# Predictions of a model fitted to DFT for possibly hypothetical materials (not first-principles results)

ML-r²SCAN with HSE06 band edges run on zircon-type yttrium orthovanadate, H interstitial defect (H_i) (remark: further charges may be stable) finished: trap level Et − Ev (0/+) = 3.42 eV
ML-DD-RSH-CAM run on Mg3Ba2Cl10 (space group No. 148), Cl-site vacancy (V_Cl) (remark: further charges may be stable) finished: trap level Et − Ev (0/+) = 6.26 eV
ML-hybrid DFT (HSE06) run on Ca6Sb2AsP (space group No. 14), Pm substitutional on Ca (Pm_Ca) (remark: further charges may be stable; 4f levels left out) finished: trap level Et − Ev (0/+) = 1.63 eV
ML-r²SCAN+rVV10 with HSE06 band edges run on TlBiBa2Se5 (space group No. 36), Hg substitutional on Tl (Hg_Tl) (remark: further charges may be stable) finished: trap level Et − Ev (0/+) = 0.22 eV
ML-hybrid DFT (HSE06) run on PtCa16S15 (space group No. 229), S-site vacancy (V_S) (remark: further charges may be stable) finished: trap level Et − Ev (0/+) = 2.18 eV
ML-r²SCAN+rVV10 with HSE06 band edges run on Ge2SiAs3 (space group No. 12), Se substitutional on As (Se_As) (remark: further charges may be stable) finished: trap level Et − Ev (0/+) = 1.02 eV
ML-hybrid DFT (HSE06) run on Hg3Ag6Ge3Te8Se4 (space group No. 82), Se-on-Ge antisite defect (Se_Ge) (remark: further charges may be stable) finished: trap level Et − Ev (0/+) = 0.18 eV
ML-hybrid DFT (HSE06) run on K3AsO4 (space group No. 13), O self-interstitial (O_i) (remark: further charges may be stable) finished: trap level Et − Ev (0/+) = 1.02 eV
ML-r²SCAN with HSE06 band edges run on cadmium selenide (CdSe) (space group No. 216), vanadium substitutional on Cd (remark: further charges may be stable) finished: trap level Et − Ev (0/+) = 1.28 eV
ML-hybrid DFT (HSE06) run on ZrMgCu2O4 (space group No. 10), N substitutional on O (N_O) (remark: further charges may be stable) finished: trap level Et − Ev (0/+) = 0.02 eV
ML-hybrid DFT (HSE06) run on Ge(SO3)2 (space group P21/c), Cl on O's site (remark: further charges may be stable) finished: trap level Et − Ev (0/+) = 2.60 eV
ML-hybrid DFT (HSE06) run on barium metasilicate (BaSiO3) (space group No. 14), Ba-on-Si antisite defect (Ba_Si) (remark: further charges may be stable) finished: trap level Et − Ev (0/+) = 1.36 eV
ML-DD-RSH-CAM run on Ce7Y21Ho3InS48 (space group P21/m), Ba on S's site (remark: further charges may be stable; 4f levels left out) finished: trap level Et − Ev (0/+) = 1.99 eV
ML-r²SCAN with HSE06 band edges run on Ba2Si5N8 (space group Pmn21), Co on Si's site (remark: further charges may be stable) finished: trap level Et − Ev (0/+) = 0.74 eV
ML-r²SCAN+rVV10 with HSE06 band edges run on scandium oxychloride (ScOCl) (space group No. 59), Zr substitutional on Sc (Zr_Sc) (remark: further charges may be stable) finished: trap level Et − Ev (0/+) = 4.82 eV
ML-r²SCAN with HSE06 band edges run on MgBa2C6O6F6 (space group No. 148), Ba-on-Mg antisite defect (Ba_Mg) (remark: further charges may be stable) finished: trap level Et − Ev (0/+) = 1.08 eV